Surrogate-model predictions

Crystal & Theory & Remark & Work of separation W_sep [J m⁻²] \\
\hline
P63/mmc Cd(0001) on Fm-3m Cu(110) & ML-estimated r2SCAN+rVV10 & - & 2.3 \\
Ti6O (0001)/HoTe (100) interface & ML-estimated r2SCAN+rVV10 & - & 2.2 \\
LaRu2 (100)/HfB2 (11-20) interface & ML-estimated r2SCAN+rVV10 & - & 4.3 \\
TiSi2 (021) [Cmcm]/Co2MnSi (111) interface & ML-estimated r2SCAN+rVV10 & - & 4.4 \\
P-3m1 CaMg2As2(0001) on P-3m1 HfSe2(0001) & ML-estimated r2SCAN+rVV10 & - & 0.5 \\
C2/m Ni3Sn4(20-1) on Cmcm HfTe5(010) & ML-estimated r2SCAN+rVV10 & - & 0.7 \\
P63/mmc CuS(0001) on I4/mcm CuAl2(110) & ML-estimated r2SCAN+rVV10 & - & 1.7 \\
P4mm BaTiO3(100) on Pnma PbCl2(100) & ML-estimated r2SCAN+rVV10 & - & 0.4 \\
PaIr3 (100)/PbTe (100) interface & ML-estimated r2SCAN+rVV10 & this method failed a lab check: work of separation & 2.4 \\
YRh2 (110)/ScB12 (110) interface & ML-estimated r2SCAN+rVV10 & - & 4.9 \\
SiC (110) [F-43m]/RbAlF4 (001) interface & ML-estimated r2SCAN+rVV10 & - & 0.2 \\
TaSe3 (10-2)/Sr3GeO (100) interface & ML-estimated r2SCAN+rVV10 & this method failed a lab check: work of separation & 1.4 \\